Estimated by a model fitted to DFT

{"formula": "F-43m GaAs(100)/Fm-3m CeO2(110) stack", "xc": "ML-predicted r2SCAN+rVV10", "W_sep [J m⁻²]": 1.45}
{"formula": "Fm-3m Au(111)/Pm-3m Sc3InN(110) stack", "xc": "ML-predicted r2SCAN+rVV10", "W_sep [J m⁻²]": 2.84}
{"formula": "Fm-3m ThN(100) on P42/mnm SnO2(100)", "xc": "ML-predicted r2SCAN+rVV10", "remark": "this method failed a lab check: work of separation", "W_sep [J m⁻²]": 3.8}
{"formula": "I4/mcm TiSb2(101)/P-3m1 MgBr2(0001) stack", "xc": "ML-predicted r2SCAN+rVV10", "remark": "this method failed a lab check: work of separation", "W_sep [J m⁻²]": 0.23}
{"formula": "P6/mmm NbB2(10-11)/P2_1/m MoTe2(001) stack", "xc": "ML-predicted r2SCAN+rVV10", "W_sep [J m⁻²]": 0.65}
{"formula": "Pm-3m SrTl(100)/P6_3mc CuI(10-10) stack", "xc": "ML-predicted r2SCAN+rVV10", "remark": "this method failed a lab check: work of separation", "W_sep [J m⁻²]": 1.16}
{"formula": "P4/mmm CoPt(001) on Cmcm YGe3(010)", "xc": "ML-predicted r2SCAN+rVV10", "W_sep [J m⁻²]": 4.01}
{"formula": "Pm-3n Mo3Ge(100) on Pnnm RuP2(010)", "xc": "ML-predicted r2SCAN+rVV10", "remark": "this method failed a lab check: work of separation", "W_sep [J m⁻²]": 3.41}
{"formula": "Fm-3m Co(111)/F-43m GaN(111)A stack", "xc": "ML-predicted r2SCAN+rVV10", "remark": "this method failed a lab check: work of separation", "W_sep [J m⁻²]": 3.83}
{"formula": "Fm-3m Pb(100) on C2/m Hf2Te(001)", "xc": "ML-predicted r2SCAN+rVV10", "W_sep [J m⁻²]": 0.92}
{"formula": "Mo(110) on Sr-ended SrMoO3(001) (cubic perovskite structure)", "xc": "ML-predicted r2SCAN+rVV10", "remark": "this method has passed no lab check, and failed one on pairs that react", "W_sep [J m⁻²]": 1.29}
{"formula": "Pa-3 CuS2(100)/C2/c Li3TaO4(001) stack", "xc": "ML-predicted r2SCAN+rVV10", "remark": "this method failed a lab check: work of separation", "W_sep [J m⁻²]": 0.56}